Machine-learning estimates, not calculations

formula	symmetry	system	method	remark	result
wurtzite aluminium nitride	-	As replacing N complexed with As replacing N (AsN–AsN)	surrogate HSE	-	binding energy (positive if they attract) (As_N(+1) + As_N(+2) → As_N–As_N(+3)) 0.98 eV
4H-SiC	P63mc	In on Si's site next to N on C's site	surrogate HSE	-	binding energy (positive if they attract) (between neutral defects) 3.93 eV
monoclinic hafnium(IV) oxide	P2_1/c, monoclinic	Ni in an interstitial position complexed with Na in an interstitial position (Ni_i–Na_i)	ML-HSE	shallow levels aren't counted	transition level below conduction band (0/-1) 0.6 eV
C	Fd-3m	Si on C's site next to interstitial N	surrogate HSE	-	binding energy (positive if they attract) (Fermi level at mid-gap) 0.29 eV
alpha-gallium mononitride	-	Fe in an interstitial position complexed with Lu replacing Ga (Fe_i–Lu_Ga)	ML-HSE	-	binding energy (positive if they attract) (Lu_Ga(0) + Fe_i(+2) → Lu_Ga–Fe_i(+2)) 0.28 eV
2H-MoS2	P63/mmc	Hf on Mo's site next to a vacancy of Mo	ML-estimated HSE	shallow levels aren't counted	transition level above valence band (-1/-2) 0.58 eV
hafnium zirconate	Pc, monoclinic	In replacing Hf complexed with Ge replacing Zr (InHf–GeZr), ordered arrangement of the alloy atoms	surrogate HSE	-	binding energy (positive if they attract) (Ge_Zr(-2) + In_Hf(-1) → Ge_Zr–In_Hf(-3)) -0.09 eV
β-gallium sesquioxide	C2/m, monoclinic	C in an interstitial position complexed with Mn replacing Ga (C_i–Mn_Ga)	estimated HSE	-	binding energy (positive if they attract) (Mn_Ga(0) + C_i(+2) → Mn_Ga–C_i(+2)) 0.25 eV
rocksalt titanium(IV) carbide	Fm-3m, cubic	diffusion of the Re_Ti-V_Ti complex	ML-predicted r²SCAN	-	migration barrier 5.3 eV
ZB indium monophosphide	-	Ca replacing In complexed with Ag replacing In (CaIn–AgIn)	ML-HSE	-	binding energy (positive if they attract) (Fermi level at the conduction band's bottom) -0.56 eV
zincblende SiGe	-	vanadium replacing Ge complexed with Ga replacing Si, ordered arrangement of the alloy atoms	ML-predicted HSE	shallow levels aren't counted	transition level above valence band (0/-2) 0.95 eV
A-type lanthanum sesquioxide	-	F in an interstitial position complexed with Ga replacing La (F_i–Ga_La)	ML-predicted HSE	shallow levels aren't counted	transition level above valence band (+1/0) 0.74 eV
h-BN	P63/mmc	Sn on B's site next to Zn on B's site	ML-predicted HSE	shallow levels aren't counted	transition level below conduction band (+1/0) 4.62 eV
indium gallium zinc oxide	P2/m, monoclinic	Ca replacing Ga complexed with Ag replacing Zn (CaGa–AgZn), ordered arrangement of the alloy atoms	ML-HSE	-	binding energy (positive if they attract) (Ag_Zn(+1) + Ca_Ga(0) → Ag_Zn–Ca_Ga(+1)) 0.27 eV
rhombohedral lanthanum aluminium oxide	R-3c, rhombohedral	interstitial Sb diffusion, charge state +1	ML-predicted r²SCAN	-	migration barrier 1.07 eV
monoclinic ZrO2	P21/c	Ba on Zr's site next to Ti on Zr's site	estimated HSE	-	binding energy (positive if they attract) (Ba_Zr(-2) + Ti_Zr(0) → Ba_Zr–Ti_Zr(-2)) 0.68 eV
bixbyite diindium trioxide	-	Ti replacing In complexed with As replacing In (TiIn–AsIn)	surrogate HSE	shallow levels aren't counted	transition level above valence band (+3/+1) 2 eV
quartz (silicon(IV) oxide)	P3_221, trigonal	F in an interstitial position complexed with Cu in an interstitial position (F_i–Cu_i)	ML-estimated HSE	-	binding energy (positive if they attract) (Cu_i(-1) + F_i(-1) → Cu_i–F_i(-2)) -0.33 eV
α-calcium difluoride	-	O replacing F complexed with Cl replacing F (OF–ClF)	surrogate HSE	-	binding energy (positive if they attract) (Cl_F(+1) + O_F(+1) → Cl_F–O_F(+2)) 1.12 eV
wurtzite ZnO	P63mc	Hf on Zn's site next to interstitial N	estimated HSE	-	binding energy (positive if they attract) (between neutral defects) 2.49 eV
bixbyite yttrium sesquioxide	Ia-3, cubic	interstitial Cu diffusion, charge state -1	ML-estimated r²SCAN	-	migration barrier 1.16 eV
rhombohedral yttrium oxide fluoride	R-3m, rhombohedral	interstitial W diffusion, charge state +2	surrogate HSE	-	migration barrier 1.78 eV
zincblende gallium(III) antimonide	F-43m, cubic	diffusion of the W_Ga-V_Ga complex, charge state +1	surrogate r²SCAN	-	migration barrier 1.85 eV
2H-tungsten(IV) selenide	-	Se-on-W antisite defect complexed with C replacing Se (SeW–CSe)	surrogate HSE	-	binding energy (positive if they attract) (between neutral defects) 0.4 eV
diamond-cubic germanium	Fd-3m, cubic	Mn in an interstitial position complexed with a substitutional S atom (Mn_i–S_Ge)	surrogate HSE	-	binding energy (positive if they attract) (Fermi level at the conduction band's bottom) 1.31 eV
MgO	Fm-3m	interstitial Cl next to interstitial Cr	ML-estimated HSE	-	binding energy (positive if they attract) (Cl_i(-1) + Cr_i(+1) → Cl_i–Cr_i(0)) 1.03 eV
α-aluminum(III) oxide	R-3c, rhombohedral	Be replacing Al complexed with As replacing O (BeAl–AsO)	ML-estimated HSE	shallow levels aren't counted	transition level above valence band (+2/+1) 2.48 eV
tungstenite (tungsten(IV) sulfide)	P6_3/mmc, hexagonal	Li in an interstitial position complexed with Cl replacing S (Li_i–Cl_S)	ML-predicted HSE	shallow levels aren't counted	transition level above valence band (+1/0) 1.38 eV
diamond cubic Si	Fd-3m	Ag on Si's site next to Ge on Si's site	ML-estimated HSE	shallow levels aren't counted	transition level above valence band (0/-1) 0.79 eV
fcc copper	Fm-3m, cubic	diffusion of the Fe_Cu-V_Cu complex	ML-predicted r²SCAN	-	migration barrier 0.78 eV
cuprite red copper oxide	Pn-3m, cubic	interstitial Pd diffusion, charge state +2	ML-estimated r²SCAN	-	migration barrier 0.82 eV
zircon-type ZrSiO4	I4_1/amd, tetragonal	diffusion of the C_O-V_O complex, charge state -2	ML-r²SCAN	-	migration barrier 3.91 eV